Machine-learning estimates, not calculations

formula & symmetry & case & theory & result \\
\hline
wurtzite GaN & - & silicon at a nitrogen site paired with zinc at a gallium site & ML-estimated HSE06 & complex binding energy for total charge +2 2.67 eV \\
polar orthorhombic HfO2 & Pca21 & nearest-neighbour pair of a single Nb atom replacing Hf and F at a site normally held by O & surrogate HSE06 & binding energy of the 0 complex 0.27 eV \\
silicon & - & 1NN complex of one As atom in place of a host Si atom with the Mn interstitial & ML-estimated HSE06 & fixed-charge binding energy for As_Si(+1) + Mn_i(+1) → As_Si–Mn_i(+2) -0.3 eV \\
Hf0.5Zr0.5O2 in hafnia's polar orthorhombic form, with Hf and Zr in alternate (001) planes & - & 1NN complex of La substituting for Hf with the Ge_Hf substitutional defect & surrogate HSE06 & binding energy (positive if they attract) (between neutral defects) 0.67 eV \\
theta-Al2O3 & C2/m & Re on Al's site next to interstitial Fe & ML-estimated HSE06 & complex binding energy for total charge +1 0.59 eV \\
4H-SiC & - & Cu replacing a C atom next to Sc on the Si site & estimated HSE06 & pair binding energy at total charge +1 1.51 eV \\
β-Ga2O3 & C2/m & Ti on the Ga sublattice paired with a single Cd atom replacing Ga at nearest-neighbour distance & surrogate HSE06 & complex binding energy with E_F at the conduction band's bottom 0.06 eV \\